# Neural-network predictions for known or invented materials

compound & symmetry & system & method & remark & result \\
\hline
orthorhombic Mg$_3$In$_7$Ag$_7$Pd$_{14}$Au$_7$ & Cmmm, #65 & - & ML-r2SCAN & - & bare plasma frequency ω$_{pl}$ 5.5 eV \\
Pn-3m SiC2N4(100) on I4/mmm Ba2ZrS4(001) & - & - & ML-r2SCAN+rVV10 & this method failed a lab check & work of separation W$_{sep}$ 0.9 J/m^2 \\
monoclinic Nd$_2$NpCr$_3$Te$_3$O$_{18}$ & C2, #5 & - & ML-r2SCAN+U & - & average linear thermal expansivity at T = 300 K 5 ppm/K \\
junction between InGaP (In content 50%) and ZnS$_{0.25}$Se$_{0.25}$Te$_{0.5}$ on InP(001) & - & - & ML-HSE06+SOC & this method failed a lab check & valence-band offset (first layer minus the second layer) 0.1 eV \\
tetragonal Rb$_4$UO$_5$ & I4/m, #87 & (100) facet, from the bulk band edges & ML-r2SCAN & - & ionization potential (IP) 3.1 eV \\
RuMoCa$_{2}$O$_{6}$ & C2/c & - & ML-r2SCAN & - & effective mass of holes 4 m0 \\
amorphous SiO$_2$/HfO$_2$ with a mixed-oxide dipole layer (75% Yb, 25% Rb) & - & - & ML-r2SCAN & a learned potential made the glass; this method failed a lab check; the HfO2 is largely crystalline & V$_t$ shift -0.76 V \\
La3Y4P4Au2O6 & C2/m & (101) surface & ML-r2SCAN & - & E$_{vac}$ − E$_F$ 3.4 eV \\
RbGdHgS3 & Cmcm & (131) surface & ML-r2SCAN+rVV10 & - & surface formation energy 0.5 J/m^2 \\
Ba3Ta4O12F2 & R-3m & (10-17) surface, from the bulk band edges & ML-HSE06 & - & ionization potential (IP) 7.3 eV \\
orthorhombic AcCdAsS & Pmmn, #59 & - & ML-r2SCAN & - & ε$_∞$ (r2SCAN) 9 \\
Nd4Sc6Te5 & R-3m & - & ML-r2SCAN & - & formation energy per atom -1.0 eV/atom \\
amorphous SiC$_{3.167}$ (ρ = 2.441 g/cm³) & - & - & ML-r2SCAN+rVV10 & a learned potential made the glass & formation energy per atom 0.5 eV/atom \\
tetragonal Mg$_3$Os$_2$Cu & P4/mmm, #123 & - & ML-r2SCAN & - & K$_0$ 110 GPa \\
Cs3BiU2S9 & P-3m1 & (01-11) surface, from the bulk band edges & ML-HSE06 & - & ionization potential (IP) 5.4 eV \\
monoclinic La$_2$Ti$_3$Ge$_4$ & P2$_1$/c, #14 & (11$\bar{1}$) facet & ML-r2SCAN & - & E$_{vac}$ − E$_F$ 3.3 eV \\
Ir & P63/mmc & dilute Al solute & ML-r2SCAN & - & heat of solution ΔH$_{sol}$ from the pure element -1.7 eV \\
cubic Au$_3$VS$_4$ & P$\bar{4}$3m, #215 & - & ML-r2SCAN & - & predicted bandgap 0.8 eV \\
tetragonal Tl$_2$MgSnS$_4$ & I$\bar{4}$2m, #121 & (110) facet & ML-RPBE & - & Cl adsorption energy (RPBE) 0.3 eV \\
CaZn2O3 & Cmc21 & - & ML-TASK & - & predicted bandgap 3.4 eV \\
amorphous Al68Si32 oxynitride with 44% N & - & - & ML-r2SCAN+rVV10 & a learned potential made the glass & elastic modulus 185 GPa \\
triclinic Ba$_{24}$YbIr$_7$O$_{48}$ & P$\bar{1}$, #2 & - & ML-r2SCAN & - & formation energy per atom -2.3 eV/atom \\
bct Pa (110)/rhombohedral SrZrN$_2$ (10$\bar{1}$4) interface & - & - & ML-r2SCAN+rVV10 & this method failed a lab check & work of separation W$_{sep}$ 1.7 J/m^2 \\
film of CuPd (110) on ZrSiO$_4$ (100) & - & - & ML-r2SCAN+rVV10 with HSE06 band edges & - & n-type Schottky barrier height 2.3 eV \\
junction between AlAsP (P content 12.5%) and Zn$_{0.8125}$Cd$_{0.1875}$S$_{0.75}$Te$_{0.25}$ on GaP(110) & - & - & ML-HSE06+SOC & this method failed a lab check & conduction-band offset (second layer minus the first layer) 0.2 eV \\
junction between ZnSe and Zn$_{0.6875}$Mg$_{0.3125}$S$_{0.0625}$Se$_{0.9375}$ on GaAs(110) & - & - & ML-HSE06+SOC & this method failed a lab check & conduction-band offset (second layer minus the first layer) 0.1 eV \\
amorphous AlMoZr (atomic ratio Al:Mo:Zr = 41:32:27) & - & - & ML-r2SCAN & a learned potential made the glass; the modulus is about 15% above a fully relaxed glass's & elastic modulus 131 GPa \\
monoclinic K$_3$NaTiSn$_4$As$_2$O$_{13}$ & P2/c, #13 & - & ML-r2SCAN & - & effective mass of holes 2.0 m0 \\
trigonal Cs$_2$PoF$_6$ & P$\bar{3}$m1, #164 & - & ML-r2SCAN & - & shear modulus 11 GPa \\
orthorhombic PbAu$_2$(SeO$_3$)$_2$I$_2$ & Cmcm, #63 & - & ML-r2SCAN & - & effective mass of holes 1.1 m0 \\
4H-SiC channel with an a-B$_{0.8}$Al$_{0.2}$O$_{1.5}$ dielectric & - & - & ML-r2SCAN with hybrid band edges & a learned potential made the glass; this method failed a lab check & electron tunneling barrier 3.0 eV \\
Ir$_{3}$BiS$_{6}$ & Imma & sulfur antisite on the bismuth site & ML-r2SCAN+rVV10 with HSE06 band edges & further charges may be stable & charge-state transition level (+1/0) referenced to the VBM 0.3 eV \\